Estimated by a model fitted to DFT

Im-3m W(110) on P-31m Li2ZrF6(10-11); surrogate r²SCAN+rVV10 (remark: this method failed a lab check: work of separation); work of separation: 0.39 J/m²
TiB(101)/hexagonal MoTe2(0001) stack; surrogate r²SCAN+rVV10 (remark: this method failed a lab check: work of separation); work of separation: 1.66 J/m²
P63/mmc Dy(0001) on Pm-3m Na3OCl(110); surrogate r²SCAN+rVV10 (remark: this method failed a lab check: work of separation); work of separation: 1.22 J/m²
Sc3InN(110)/Ti2O3(0001) stack; surrogate r²SCAN+rVV10; work of separation: 2.5 J/m²
P63/mmc Co(10-10) on Pnma BaCu2S2(100); surrogate r²SCAN+rVV10 (remark: this method failed a lab check: work of separation); work of separation: 2.4 J/m²
Nb4O5(100)/LaCd(110) stack; surrogate r²SCAN+rVV10; work of separation: 2.57 J/m²
CaSb2O6(11-20)/AlN(10-10) stack; surrogate r²SCAN+rVV10; work of separation: 2.89 J/m²
Ti2AlN(0001)/ZrB2(10-11) stack; surrogate r²SCAN+rVV10; work of separation: 4.14 J/m²
La(001) bonded to rutile-structured SiO2(110); surrogate r²SCAN+rVV10 (remark: this method failed a lab check: a work of adhesion's change between two substrates); work of separation: 1.71 J/m²
Y3Ge4(001)/SrMg(100) stack; surrogate r²SCAN+rVV10; work of separation: 1.72 J/m²
P-3m1 Co2AlSi2(0001) on I4/mmm VNi3(001); surrogate r²SCAN+rVV10; work of separation: 4.57 J/m²
Pb(111)/IrSi(010) stack; surrogate r²SCAN+rVV10; work of separation: 1.91 J/m²
CuBS2(110)/MoSe2(0001) stack; surrogate r²SCAN+rVV10; work of separation: 0.3 J/m²
I4/mmm WSi2(101) on Pnnm Pd2B(110); surrogate r²SCAN+rVV10; work of separation: 2.69 J/m²
SiTe2(01-11)/Sn(100) stack; surrogate r²SCAN+rVV10; work of separation: 0.56 J/m²
YF3(010)/cubic C(111) stack; surrogate r²SCAN+rVV10; work of separation: 0.27 J/m²
Ir3Si(001)/Pt3Ge2(101) stack; surrogate r²SCAN+rVV10; work of separation: 3.39 J/m²
TmIn3(100)/Pt(100) stack; surrogate r²SCAN+rVV10; work of separation: 4.41 J/m²
Zr3Al3C5(0001)/NaCl(100) stack; surrogate r²SCAN+rVV10 (remark: this method failed a lab check: work of separation); work of separation: 0.42 J/m²
NbRuSb(110)/tetragonal GeO2(110) stack; surrogate r²SCAN+rVV10; work of separation: 1.88 J/m²
Pm-3n W(100) on P2/c ScTaO4(010); surrogate r²SCAN+rVV10 (remark: this method failed a lab check: work of separation); work of separation: 2.2 J/m²
Pnma Cr3C2(100) on P63/mmc Ta2GaC(0001); surrogate r²SCAN+rVV10; work of separation: 5.44 J/m²
R-3 CaSnF6(01-12) on P42/mnm GeO2(110); surrogate r²SCAN+rVV10; work of separation: 0.68 J/m²
Cd(0001) bonded to TaSi2(10−11); surrogate r²SCAN+rVV10 (remark: this method has passed no lab check, and failed one on pairs that react); work of separation: 1.58 J/m²